Values estimated by a neural network for real and hypothetical materials

According to ML-r²SCAN+rVV10, amorphous Si59K24B17 oxide (remark: a learned potential made the glass) has a modulus of elasticity of 36.5 GPa.
According to ML-r²SCAN+rVV10, amorphous Mo74Sc26 oxide (remark: a learned potential made the glass) has a modulus of elasticity of 51.0 GPa.
According to ML-r²SCAN+rVV10, amorphous In67W33 oxide (remark: a learned potential made the glass) has a modulus of elasticity of 77 GPa.
At the ML-r²SCAN+rVV10 level, non-crystalline 28.5Ta2O5-46.7SiO2-17.5Al2O3-7.3ZrO2 (mol%) (remark: a learned potential made the glass) shows a modulus of elasticity of 81 GPa.
At the ML-r²SCAN+rVV10 level, non-crystalline La80H14O6 (ρ = 2.123 g/cm³) (remark: a learned potential made the glass) shows a modulus of elasticity of 36.3 GPa.
According to ML-r²SCAN+rVV10, non-crystalline 52ZrO2-41SiO2-7BaO (mol%) (remark: a learned potential made the glass) has a modulus of elasticity of 91 GPa.
At the ML-r²SCAN+rVV10 level, non-crystalline 74.2HfO2-20.8Ta2O5-5Al2O3 (mol%) (remark: a learned potential made the glass) shows a modulus of elasticity of 130 GPa.
According to ML-r²SCAN+rVV10, amorphous In48Sn39Al13 oxide (remark: a learned potential made the glass) has a modulus of elasticity of 120 GPa.
At the ML-r²SCAN+rVV10 level, amorphous As39Ge30Hf31 (remark: a learned potential made the glass) shows a modulus of elasticity of 78 GPa.
According to ML-r²SCAN+rVV10, non-crystalline 43.9In2O3-34.5PbO-21.6ZnO (mol%) (remark: a learned potential made the glass) has a modulus of elasticity of 70 GPa.
At the ML-r²SCAN+rVV10 level, non-crystalline 49.7SrO-19.3Sc2O3-26.1TiO2-5Lu2O3 (mol%) (remark: a learned potential made the glass) shows a modulus of elasticity of 84 GPa.
At the ML-r²SCAN+rVV10 level, non-crystalline 71ZrO2-21.3La2O3-7.7Sc2O3 (mol%) (remark: a learned potential made the glass) shows a modulus of elasticity of 114 GPa.
At the ML-r²SCAN+rVV10 level, non-crystalline 71.9SnO2-13.5ZnO-10.4GeO2-4.2In2O3 (mol%) (remark: a learned potential made the glass) shows a modulus of elasticity of 119 GPa.
At the ML-DFT-r2SCAN level, a-Cu45Zr55 (remark: a learned potential made the glass; the modulus is about 15% above a fully relaxed glass's) shows a modulus of elasticity of 76 GPa.
At the ML-r²SCAN+rVV10 level, non-crystalline Al0.4Sc0.24B0.18La0.18O0.6N0.6 (remark: a learned potential made the glass) shows a modulus of elasticity of 119 GPa.
At the ML-r²SCAN+rVV10 level, non-crystalline 59HfO2-21GeO2-20SiO2 (mol%) (remark: a learned potential made the glass) shows a modulus of elasticity of 106 GPa.
According to ML-r²SCAN+rVV10, non-crystalline 71.2In2O3-11.5Bi2O3-9.6Ga2O3-7.7SiO2 (mol%) (remark: a learned potential made the glass) has a modulus of elasticity of 94 GPa.
At the ML-r²SCAN+rVV10 level, amorphous As45In34Al21 oxide (remark: a learned potential made the glass) shows a modulus of elasticity of 86 GPa.
At the ML-r²SCAN+rVV10 level, amorphous Si70H8Zr8O14 at 1.943 g/cm³ (remark: a learned potential made the glass) shows a modulus of elasticity of 80 GPa.
According to ML-r²SCAN+rVV10, amorphous B69Si19Hf12 oxide (remark: a learned potential made the glass) has a modulus of elasticity of 41.6 GPa.
At the ML-r²SCAN+rVV10 level, non-crystalline 56.2Al2O3-28.1ZrO2-15.6TiO2 (mol%) (remark: a learned potential made the glass) shows a modulus of elasticity of 151 GPa.
At the ML-DFT-r2SCAN level, a-Co74Hf11As15 (remark: a learned potential made the glass; the modulus is about 15% above a fully relaxed glass's) shows a modulus of elasticity of 136 GPa.
At the ML-r²SCAN+rVV10 level, amorphous Hf64Al36 oxynitride with 79% N (remark: a learned potential made the glass) shows a modulus of elasticity of 178 GPa.
At the ML-r²SCAN+rVV10 level, a-Si26W5In69 (remark: a learned potential made the glass) shows a modulus of elasticity of 49.8 GPa.
At the ML-r²SCAN+rVV10 level, amorphous Ga41Y17S26Te16 (remark: a learned potential made the glass) shows a modulus of elasticity of 55 GPa.
According to ML-r²SCAN+rVV10, amorphous As32Nb37Se31 (remark: a learned potential made the glass) has a modulus of elasticity of 64 GPa.
According to ML-r²SCAN+rVV10, amorphous Sb57As4Se20Te19 (remark: a learned potential made the glass) has a modulus of elasticity of 25.0 GPa.
At the ML-r²SCAN+rVV10 level, non-crystalline Sb20Ge23S57 (remark: a learned potential made the glass) shows a modulus of elasticity of 21.9 GPa.
According to ML-r²SCAN+rVV10, amorphous Zn39Ge29In24Sn8 oxide (remark: a learned potential made the glass) has a modulus of elasticity of 93 GPa.
According to ML-r²SCAN+rVV10, amorphous Ta52Ti37Zr11 oxide (remark: a learned potential made the glass) has a modulus of elasticity of 103 GPa.
At the ML-r²SCAN+rVV10 level, non-crystalline Ge65Se24As11 (remark: a learned potential made the glass) shows a modulus of elasticity of 51.6 GPa.
According to ML-r²SCAN+rVV10, amorphous Mg61Al24Zr15 oxide (remark: a learned potential made the glass) has a modulus of elasticity of 131 GPa.